Estimates, from a fitted model

For each compound: ML-estimated mean atomic volume [Å³ per atom]; ML-estimated incompressibility [gigapascals]
K2Tb4BiBr3 is 32 30.1
YbSi4Fe is 15.1 124
Ca3InSe4F is 24 49.0
Y2I2Cl is 32 25.4
Cl2Hg2O5Pd2Yb2 is 16.4 81
Ca2Mn2Ge4S is 19.2 69
MgP2S4O8Br12 is 26 10.4
Rb2FeNiC6S6 is 21 29.0
Rb2SnMo3O12 is 17.5 30.0
In5Pb2ClO9 is 15.2 103
cubic LiGaSn [F-43m] is 21 46.4
CsScO2 is 18.7 68
Os0.92Ir0.08S2 is 15.1 208
RbCdC3N3O3 [P21/c] is 15.8 20.6
Ho3CuSeCO10 is 12.6 114
NaScGeLi2O5 [Pna21] is 11.5 79
Ba2CoSeO6 is 13.8 96
Hg3O2F2 is 15.1 86
CsGa5Hg4Se12 is 27 32.2
Ge4Na4O13Sc2 is 13.0 83
La4BaSe6O is 26 63
monoclinic BaPTe3 [P2_1/c] is 35 23.6
LiY2ScGe2O9 is 12.4 128
RbPF6 (rubidium hexafluorophosphate) is 15.0 12.9
Na3MgAl is 30 18.3
ErNiPb is 21 93
Na2GeIn0.2B1.8O6 is 11.7 62
cubic Mg2Ge0.79Si0.21 [Fm-3m] is 22 54
LiPO2 is 12.3 36.3
Ho0.75Gd1.25Sn2O7 is 12.8 190
GaTeN2S2Cl5 is 26 11.5
Yb2InGa2 is 23 59